Approximate values from a learned model for possibly hypothetical materials

[ML-DFT (r2SCAN)] Na₂LaNdMo₄O₁₆ [P2₁2₁2₁, orthorhombic]: clamped-ion dielectric permittivity ε(∞) = 3.59
[ML-r²SCAN+rVV10 with HSE06 band edges] I4/mmm WSi2(110) on P212121 ZnO2H2(010) (remark: this method failed a lab check): n-SBH = 1.15 eV
[ML-DFT (r2SCAN)] Zr₂Zn₂In [Cmmm, orthorhombic]: bulk modulus B_0 = 108 GPa
[ML-hybrid DFT (HSE06)] Ba2Ca(BO3)2 [C2/m], Si on B's site (remark: further charges may be stable): (+1/0) charge transition level above the VBM = 3.65 eV
[ML-r²SCAN+rVV10] Sc3N2S [P63/mmc], (20-23) surface: γ_surf = 1.87 J m⁻²
[ML-r²SCAN+U] Nd₈YBi₇O₂₄(023̄) surface [P1̄, triclinic] (remark: 4f levels left out): ionization potential (IP) = 5.10 eV
[an ML model of a dielectric-dependent hybrid with spin–orbit coupling] PbZr₀.₇₅Ti₀.₂₅O₃/SrHfO₃ interface grown on Ba₀.₅Pb₀.₅TiO₃(001) (remark: this method failed a lab check): valence band offset ΔE_v (positive if lower in SrHfO₃) = 1.34 eV
[ML-DFT (r2SCAN)] amorphous Mg54Si46 oxynitride with 36% N (remark: a learned potential made the glass): formation energy = -2.22 eV atom⁻¹
[ML-r²SCAN+rVV10 with HSE06 band edges] Fm3̄m LiI (100) on top of Fm3̄m BaO (100): valence band offset ΔE_v (positive if lower in BaO) = -0.51 eV
[ML-HSE06 with spin–orbit coupling] GaAs/InAlAs (31.25% In) interface grown on Si₀.₇₅Ge₀.₂₅(001) (remark: this method failed a lab check): valence band offset ΔE_v (positive if lower in In₀.₃₁₂₅Al₀.₆₈₇₅As) = 0.24 eV
[ML-r²SCAN+rVV10] film of R3m MoS₂ (0001) on Fd3̄m Si (110) (remark: this method failed a lab check): separation work = 0.41 J m⁻²
[ML-r²SCAN+U] NiInTeO₆ [P4₂nm, tetragonal], one tellurium and one nickel atom with their lattice sites swapped, charge: 0: swap energy ΔE_swap for two nearby atoms = 1.33 eV
[ML-DFT (r2SCAN)] YRuZn2 [Pnma], (013) surface: γ_surf = 1.36 J m⁻²
[ML-PBEsol+U] Cs₃Ni₂F₇ [I4/mmm, tetragonal] (remark: without LO-TO splitting): highest phonon wavenumber at q = 0 (without LO–TO splitting) = 402 1/cm
[ML-r²SCAN+rVV10 with HSE06 band edges] F4̄3m BP (110) on top of P1̄ HfZrO₄ (001) [baddeleyite (001)]: valence band offset ΔE_v (positive if lower in HfZrO₄) = 3.36 eV
[ML-r²SCAN+U and HSE06] BaLa₂B₂TiO₉ [Cmmm, orthorhombic]: clamped-ion dielectric permittivity ε(∞) = 3.98
[ML-hybrid DFT (HSE06)] Cs₄Rb₃U₂Fe₃I₁₂Br₉ [R3m, rhombohedral]: predicted energy band gap = 2.31 eV
[ML-r²SCAN with HSE06 band edges] ErZn12 on BP(001) (remark: this method failed a lab check; 4f levels left out): n-SBH = 1.01 eV
[ML-hybrid DFT (HSE06)] Zn₂SeS [P4̄m2, tetragonal]: formation enthalpy = -0.91 eV atom⁻¹
[ML-DFT (r2SCAN)] LiHgTaS4 [I-4], (110) surface, from the bulk band edges: ionization potential (IP) = 6.80 eV
[ML-r²SCAN+rVV10 with HSE06 band edges] P-3m1 ZrS2(0001) on R-3m NaLuS2(0001): valence band offset ΔE_v (positive if lower in NaLuS₂) = -1.13 eV
[ML-r²SCAN+rVV10] NiFeSbTe3Se [Pmn21]: rigidity modulus = 22.5 GPa
[ML-hybrid DFT (HSE06)] Zn2InSb2 [P-3m1]: predicted energy band gap = 0.00 eV
[ML-DFT (r2SCAN)] CoSe₃ [R3̄, rhombohedral]: bulk modulus B_0 = 73 GPa